ML-r2SCAN with HSE06 band edges gives Ta incorporated on the Mg sublattice in magnesium aluminum oxide (MgAl<sub>2</sub>O<sub>4</sub>) in Fd-3m, cubic (remark: further charges may be stable) a (0/1−) thermodynamic transition level above the valence band edge of 6.84 eV. ML-r2SCAN+rVV10 predicts that Al<sub>6</sub>Ca<sub>3</sub>S<sub>8</sub>Se<sub>4</sub> in R-3m, rhombohedral has a modulus of rigidity (G) of 18.4 GPa. an ML model of the study of a defect (r2SCAN, against HSE06's band edges) predicts that H in an interstitial position in strontium metasilicate (SrSiO<sub>3</sub>) in C2/c, monoclinic (remark: further charges may be stable) has a defect formation energy at mid-gap under the most favorable growth conditions of 1.12 eV. ML-HSE06+D3 predicts that Al<sub>3</sub>Hg<sub>3</sub>Mg<sub>6</sub>Na<sub>3</sub>S<sub>20</sub>W<sub>4</sub> in P2<sub>1</sub>2<sub>1</sub>2<sub>1</sub>, orthorhombic has an estimated energy gap of 1.68 eV. ML-r2SCAN predicts that the a-HfSiO<sub>4</sub>–W<sub>3</sub>Zr interface, with 2 interfacial O atoms per nm² (remark: a learned potential made the glass) has a work per unit area to separate the interface without relaxation of 2.15 J/m2. ML-r2SCAN predicts that CuNiSe<sub>4</sub> in P2<sub>1</sub>/c, monoclinic has a free-carrier plasma frequency of 2.72 eV. ML-HSE06 gives F<sub>4</sub>LaRb(100) surface in Pnma, orthorhombic (from the bulk band edges) a VBM depth below vacuum of 8.68 eV. ML-r2SCAN gives CoO<sub>36</sub>Y<sub>17</sub>Zr<sub>6</sub> in P1, triclinic an average linear thermal expansion coefficient at 300 K of 7.0 ×10⁻⁶ K⁻¹. an ML model of the study of adsorption in HSE06+D4 (starting from r2SCAN+rVV10's structures) predicts that FGaGe(10-14) surface in P6<sub>3</sub>/mmc, hexagonal has an energy change on sulfur adsorption using the HSE06 hybrid functional with Grimme's D4 dispersion of -0.74 eV. ML-r2SCAN gives silver orthophosphate (Ag<sub>3</sub>PO<sub>4</sub>) in P-43n, cubic a r2SCAN-calculated ε<sub>inf</sub> of 4.14. ML-r2SCAN+rVV10 gives Ba2Mg2B6O13 in Cmm2 an E<sub>form</sub> of -2.93 eV/atom. ML-r2SCAN gives the (001) surface of LaDyAs in P4/nmm a WF of 2.37 eV. ML-r2SCAN+rVV10 predicts that 2L-MnPS<sub>3</sub> (remark: this method failed a lab check) has a separation energy per unit area of 0.247 J/m2. ML-HSE06 gives Cr incorporated on the Mg sublattice in B3 magnesium telluride (remark: further charges may be stable) a (1+/0) thermodynamic transition level above the valence band edge of 0.48 eV. ML-r2SCAN+rVV10 predicts that In<sub>2</sub>Se<sub>15</sub>Sr<sub>3</sub> in Cmcm, orthorhombic has a conduction-band effective mass of 0.54 m_0. an ML model of the study of a defect (r2SCAN+rVV10, against HSE06's band edges) gives interstitial Fe in In5SnSb3Te in P1 (remark: further charges may be stable) a defect formation energy at mid-gap under the most favorable growth conditions of 1.96 eV. ML-PBEsol predicts that O<sub>2</sub>S<sub>4</sub>Ta<sub>2</sub>V in R3m, rhombohedral has a resistivity ρ at 300 K of 127 uOhm cm. ML-r2SCAN gives Cu<sub>4</sub>In<sub>2</sub>Ti<sub>3</sub> in P-3m1, trigonal a free-carrier plasma frequency of 2.12 eV. an ML model of a dielectric-dependent hybrid with spin–orbit coupling predicts that NaTa<sub>0.5</sub>Sb<sub>0.5</sub>O<sub>3</sub>/PbSnO<sub>3</sub>, strained to SrZrO<sub>3</sub> (001) (remark: this method failed a lab check) has a conduction-band offset (second layer minus the first layer) of -0.52 eV. ML-r2SCAN gives AlCFe<sub>2</sub> in P6<sub>3</sub>/mmc, hexagonal a free-carrier plasma frequency of 2.37 eV. ML-r2SCAN gives the (101) surface of Ba8Ce2Th2Sc2Ge5 in I-4m2 a ΔE_N* (r2SCAN) of -2.72 eV. ML-r2SCAN+rVV10 gives monolayer MoSi<sub>2</sub>N<sub>4</sub>/Ni(100) an energy per unit area to separate the interface into unrelaxed slabs of 0.80 J/m2. ML-r2SCAN predicts that F dissolved in Co at 550 K has a grain-boundary segregation free energy ΔG<sub>seg</sub> of -1.30 eV. ML-r2SCAN predicts that BiGa<sub>4</sub>In<sub>9</sub>P<sub>12</sub> in P3m1, trigonal (temperature: 300) has a r2SCAN-BTE orientationally averaged lattice thermal conductivity at 300 K in the isotopically pure limit of 18.8 W m⁻¹ K⁻¹.